Neural-network predictions for real and hypothetical materials (not calculations)

tetragonal KLi2SbS4 (No. 121) | ML-r2SCAN, without spin-orbit coupling, over all directions | me*: 0.79 m0
P4/mmm CuAu (101)/I-42d ZnSnAs2 (100) junction | ML-r2SCAN+rVV10 (remark: this method failed a lab check) | W_sep: 1.45 J m-2
monoclinic Mg3Cr12Fe6As2O32 (No. 12), at 300 kelvin | ML-r2SCAN+U | κL (isotopically pure): 13.0 W/(m·K)
YTa3Zn3CrIr2 (P6/mmm) | ML-r2SCAN meta-GGA | shear modulus: 79 GPa
monoclinic InP2O2N3 (No. 8) | ML-r2SCAN meta-GGA | incompressibility: 130 GPa
cubic cesium mercury fluoride CsHgF3 (No. 221) | ML-HSE06 hybrid DFT | predicted bandgap: 2.53 eV
NbB on GaSb(001) | ML-r2SCAN meta-GGA | energy per unit interface area: 1.62 J m-2
amorphous Sc51Hf49 oxide | ML-r2SCAN with HSE06's shift (remark: a learned potential made the glass; this method failed a lab check) | predicted optical band gap (Tauc): 5.43 eV
Pm-3m BaSnO3 (100)/R-3m Sr3P2O8 (0001) heterointerface | ML-r2SCAN+rVV10 with HSE06 band edges | valence band lineup (BaSnO3 measured from Sr3P2O8): 0.44 eV
orthorhombic mercury cadmium sulfide Hg2CdS3 (No. 36) | ML-r2SCAN and r2SCAN+rVV10 | high-frequency dielectric constant: 7.97
orthorhombic strontium magnesium selenide SrMg2Se4 (No. 71) | ML-HSEsol | E_form: -1.38 eV per atom
tetragonal magnesium zinc tin arsenide MgZnSn2As4 (No. 82), neutral Zn vacancy defect, in the zinc-rich limit | ML-r2SCAN meta-GGA | defect formation enthalpy ΔHf: 2.66 eV
triclinic Nb4Sn4Ir2RhAu (No. 2), temperature: 300 | ML-r2SCAN meta-GGA | mean κ_lat at 300 K with no phonon–isotope scattering (r2SCAN phonon BTE): 8.5 W/(m·K)
Rb2NaYF6 (Fm-3m) | ML-r2SCAN meta-GGA | me*: 0.52 m0
ThZr2O6 (C2/m) | ML-HSE06 hybrid DFT | high-frequency dielectric constant: 3.91
monoclinic Si7Ge7TePdW7(100) surface (No. 12) | ML-r2SCAN meta-GGA | E_ads(F) from r2SCAN: -0.29 eV